crystal, theory, remark, ideal work of separation [J/m²]
iron(110) bonded to hafnium monosilicide (111), ML-r2SCAN+rVV10, this method failed a lab check, 3.83
magnesium(0001) bonded to rutile-type germanium dioxide (110), ML-r2SCAN+rVV10, this method failed a lab check, 2.18